Neural-network predictions (not calculations).

| crystal | symmetry | system | functional | remark | result |
|---|---|---|---|---|---|
| Ga0.125Al0.875As/In0.4375Ga0.5625As0.8125P0.1875 heterojunction grown on AlAs0.75P0.25(001) | - | - | ML-HSE06 + SOC | this method failed a lab check | valence band step from In0.4375Ga0.5625As0.8125P0.1875 to Al0.875Ga0.125As -0.6 eV |
| Pt3Sn(111) deposited on yttrium disilicate (111) (thortveitite type) | - | - | ML-r2SCAN+rVV10 | this method failed a lab check | ideal work of separation (W_sep) 0.9 J/m² |
| SrCdO2 | P4/mmm | - | ML-r2SCANh | without LO-TO splitting | highest optical phonon frequency at Γ 375 cm-1 |
| Sn2Ni2SbAs | P-6m2, No. 187 | - | ML-DFT-r2SCAN | - | unscreened plasma frequency 5.4 eV |
| MgHf(SO4)3 | I4/mmm | (116) surface | ML-DFT-r2SCAN | - | VBM depth below vacuum 8.2 eV |
| Ta2MoO7 | P1, No. 1 | - | ML-PBEsol+U | - | static dielectric constant ε_0 36 |
| sodium(110) deposited on magnesium fluoride (110) (rutile type) | - | - | ML-r2SCAN+rVV10 | this method failed a lab check | ideal work of separation (W_sep) 0.5 J/m² |
| film of YRh on silicon(111), with interfacial Au | - | - | ML-DFT-r2SCAN | - | interfacial energy σ -0.4 J/m² |
| Cr2OS2 | P2_1/c, No. 14 | native O interstitial, in the growth that favours it most | ML-r2SCAN with HSE06 band edges | further charges may be stable | formation energy with the Fermi level at midgap 2.4 eV |
| CrSi3/hafnium oxide gate stack | - | - | ML-DFT-r2SCAN | a learned potential made the glass | unrelaxed work of adhesion 1.8 J/m² |
| Ca3PbS4 | I-43m, No. 217 | Pb and Ca on each other's sites, charge: 0 | ML-r2SCAN+rVV10 | - | defect formation energy E_form of a closely spaced antisite pair 0.2 eV |
| TlInO | P4/nmm, No. 129 | - | ML-DFT-HSE06 | - | predicted bandgap energy 0.0 eV |
| KRhF6 | R-3, No. 148 | - | ML-DFT-HSE06 | - | ε_inf 2.5 |
| Pm-3m NbIr3(100) on Im-3 IrP3(110) | - | - | ML-r2SCAN+rVV10 with HSE06 band edges | this method failed a lab check | n-type SBH 1.0 eV |
| Mg8Be2Zn7Te9S8 | P2_12_12_1, No. 19 | - | ML-DFT-r2SCAN | - | high-frequency dielectric constant ε_∞ (r2SCAN) 5.5 |
| HgIn2S4 | I-4, No. 82 | - | ML-DFT-r2SCAN | - | average LTC at 300 K excluding isotope scattering, from r2SCAN Boltzmann transport calculations 1.8 W/m-K |